According to ML-r2SCAN, the Rh2P/ZnO(10-10) interface has an interface energy of 1.44 J/m².
According to ML-r2SCAN, Cu3Ag25F42 in P-42_1m, no. 113 has a plasma frequency of 0.59 eV.
At the ML-r2SCAN level, BaY8Rh2 in C2/m, no. 12 shows a plasma frequency of 1.71 eV.
According to ML-r2SCAN, the (0001) surface plane of Th4OsCBi2 in P-3m1, no. 164 has a work function of 4.34 eV.
According to ML-r2SCAN, the crystalline Cu–amorphous ZrO2 interface (remark: a learned potential made the glass) has a unrelaxed work of separation of 0.84 J/m².
According to ML-r2SCAN+rVV10, amorphous Si0.479B0.296N0.225:H (29 at.% H, 2.686 g/cc) (remark: a learned potential made the glass) has a formation energy of -0.06 eV/atom.
According to ML-r2SCAN+rVV10, amorphous zinc-nitrogen-hydrogen (48 at.% Zn, 6 at.% N and 46 at.% H, 1.439 g/cc) (remark: a learned potential made the glass) has a formation energy of 0.02 eV/atom.
According to ML-r2SCAN with HSE06's shift, amorphous Hf75Si14Al11 oxynitride with 50% N (remark: a learned potential made the glass; this method failed a lab check) has a predicted Tauc gap of 3.49 eV.
According to ML-r2SCAN, Pr3HfSb5 in P6_3/mcm, no. 193 has a shear modulus of 34.8 GPa.
According to ML-r2SCAN, Zn2Ta2O7 in C2/m, no. 12 has an electronic permittivity of 3.92.
According to ML-r2SCAN, amorphous SiO2/HfO2 with an oxide layer of 50% Lu and 50% In, at 3.6×10¹⁴ cations/cm² (remark: a learned potential made the glass; this method failed a lab check; the HfO2 is largely crystalline) has a threshold shift of -0.173 V.
According to ML-r2SCAN, the (1-10) surface of C14H16N2OPd in P-1 has a surface energy of 0.05 J/m².